Estimates for ideal, clean interfaces

## Fm-3m Al(111) on Cmc21 Cs2Se3(110)
estimated r2SCAN+rVV10 results
remark: this method failed a lab check: work of separation
work of separation W_sep: 0.69 J m-2

## Cmcm Zr3AlN (001)/Pm-3m RuAl (100) interface
estimated r2SCAN+rVV10 results
work of separation W_sep: 5.63 J m-2

## P63/mmc AuSn (0001)/P-3m1 BaMg2Bi2 (0001) interface
estimated r2SCAN+rVV10 results
remark: this method failed a lab check: work of separation
work of separation W_sep: 1.48 J m-2

## P42/n Zr3Si (110)/Pm-3m ZrRh3 (110) interface
estimated r2SCAN+rVV10 results
work of separation W_sep: 5.47 J m-2

## Fd-3m SrPd2 (111)/P63mc PbI2 (0001) interface
estimated r2SCAN+rVV10 results
remark: this method failed a lab check: work of separation
work of separation W_sep: 0.77 J m-2

## Im-3m Nb (110)/Fd-3m LuRh2 (110) interface
estimated r2SCAN+rVV10 results
work of separation W_sep: 4.52 J m-2

## P-31c Ti3O (10-11)/Pm-3m HoTl (100) interface
estimated r2SCAN+rVV10 results
work of separation W_sep: 3.28 J m-2

## P63/mmc K3Sb (10-10)/Fddd RuAl2 (001) interface
estimated r2SCAN+rVV10 results
work of separation W_sep: 0.75 J m-2

## AgMg (110)/YSi (111) interface
estimated r2SCAN+rVV10 results
remark: this method has passed no lab check, and failed one on pairs that react
work of separation W_sep: 1.63 J m-2

## P-3m1 Ag2F (10-10)/Pnma Nb2C (100) interface
estimated r2SCAN+rVV10 results
work of separation W_sep: 3.27 J m-2

## Pnma Ca3SiO (110)/Fm-3m Xe (111) interface
estimated r2SCAN+rVV10 results
work of separation W_sep: 0.16 J m-2

## Pm-3m ZrRh3 (110)/R-3c AlF3 (10-14) interface
estimated r2SCAN+rVV10 results
remark: this method failed a lab check: work of separation
work of separation W_sep: 1.02 J m-2